Surrogate-model predictions for possibly hypothetical materials:

We ran ML-r2SCAN with hybrid band edges on amorphous Si0.9La0.1O1.67N0.19 on GaN (remark: a learned potential made the glass; this method failed a lab check) and found that its E_c(Si0.9La0.1O1.67N0.19) - E_c(GaN) is 3.61 eV.

When amorphous Sc2Hf2O7 on Si is calculated with ML-r2SCAN with hybrid band edges (remark: a learned potential made the glass; this method failed a lab check), the E_c(Sc2Hf2O7) - E_c(Si) is 1.51 eV.

When amorphous Hf0.5B0.5O1.27N0.32 on top of GaN is calculated with ML-r2SCAN with hybrid band edges (remark: a learned potential made the glass; this method failed a lab check), the E_c(Hf0.5B0.5O1.27N0.32) - E_c(GaN) is 2.33 eV.

We ran ML-r2SCAN with hybrid band edges on amorphous MgZnO2 on top of 4H-SiC (remark: a learned potential made the glass; this method failed a lab check) and found that its E_c(MgZnO2) - E_c(4H-SiC) is -1.26 eV.

When amorphous Ra0.8Be0.2O1 on 4H-SiC is calculated with ML-r2SCAN with hybrid band edges (remark: a learned potential made the glass; this method failed a lab check), the E_c(Ra0.8Be0.2O1) - E_c(4H-SiC) is -0.39 eV.

We ran ML-r2SCAN with hybrid band edges on amorphous Hf0.7Si0.3O2 on top of SiGe3 (remark: a learned potential made the glass; this method failed a lab check) and found that its E_c(Hf0.7Si0.3O2) - E_c(SiGe3) is 2.70 eV.

When amorphous Ta0.9Si0.1O2.45 on Ge7Sn is calculated with ML-r2SCAN with hybrid band edges (remark: a learned potential made the glass; this method failed a lab check), the E_c(Ta0.9Si0.1O2.45) - E_c(Ge7Sn) is 2.01 eV.

We ran ML-r2SCAN with hybrid band edges on amorphous Hf0.9Ga0.1O1.95 on top of GaN (remark: a learned potential made the glass; this method failed a lab check) and found that its E_c(Hf0.9Ga0.1O1.95) - E_c(GaN) is 1.82 eV.